Properties predicted by machine learning for known or invented materials:

[ML-r2SCAN+rVV10] film of magnesium selenide (100) (Fm-3m) on strontium titanate (110) (Pm-3m), fit 2 (remark: this method failed a lab check): work of separation = 0.8 J/m²
[ML-r2SCAN+rVV10] film of titanium aluminide (101) (P4/mmm) on tungsten disulfide (0001) (P6_3/mmc) (remark: this method failed a lab check): work of separation = 0.9 J/m²
[ML-r2SCAN+rVV10] film of yttrium disilicide (11-20) (P6/mmm) on gallium phosphide (110) (F-43m) (remark: this method failed a lab check): work of separation = 1.0 J/m²
[ML-r2SCAN+rVV10] film of ZrMo2(110) (Fd-3m) on rhodium(111) (Fm-3m) (remark: this method failed a lab check): work of separation = 5.4 J/m²
[ML-r2SCAN+rVV10] film of PrHg(110) (Pm-3m) on LaNi2(100) (Fd-3m), fit 4 (remark: this method failed a lab check): work of separation = 2.1 J/m²
[ML-r2SCAN+rVV10] film of silver subfluoride (10-10) (P-3m1) on MgO2H2(0001) (P-3m1) (remark: this method failed a lab check): work of separation = 0.6 J/m²
[ML-r2SCAN+rVV10] film of cesium lead fluoride (110) (Pm-3m) on lead titanate (100) (P4mm) (remark: this method failed a lab check): work of separation = 1.0 J/m²
[ML-r2SCAN+rVV10] film of lead sulfide (100) (Fm-3m) on gallium(111) (Fm-3m), fit 3 (remark: this method failed a lab check): work of separation = 0.7 J/m²
[ML-r2SCAN+rVV10] film of potassium hexafluorosilicate (111) (Fm-3m) on tantalum diarsenide (100) (C2/m), fit 3 (remark: this method failed a lab check): work of separation = 0.2 J/m²
[ML-r2SCAN+rVV10] film of titanium dioxide (101) (I4_1/amd) on AlGaN2(010) (Pmc2_1) [wurtzite (10-10)] (remark: this method failed a lab check): work of separation = 1.2 J/m²
[ML-r2SCAN+rVV10] film of strontium sulfide (100) (Fm-3m) on CaNb2O4(011) (Pbcm) (remark: this method failed a lab check): work of separation = 0.9 J/m²
[ML-r2SCAN+rVV10] film of tin dioxide (100) (P4_2/mnm) on SrGd2O4(001) (Pnma) (remark: this method failed a lab check): work of separation = 1.6 J/m²
[ML-r2SCAN+rVV10] film of dicalcium stannide (100) (Pnma) on indium tantalate (110) (P2/c) (remark: this method failed a lab check): work of separation = 1.9 J/m²
[ML-r2SCAN+rVV10] film of cadmium oxide (100) (Fm-3m) on lanthanum gallate (001) (Pnma) (remark: this method failed a lab check): work of separation = 1.2 J/m²
[ML-r2SCAN+rVV10] film of aluminum(100) (Fm-3m) on diplatinum silicide (101) (I4/mmm) (remark: this method failed a lab check): work of separation = 2.9 J/m²
[ML-r2SCAN+rVV10] film of CuAl(11-2) (C2/m) on CuBSe2(110) (I-42d) (remark: this method failed a lab check): work of separation = 1.1 J/m²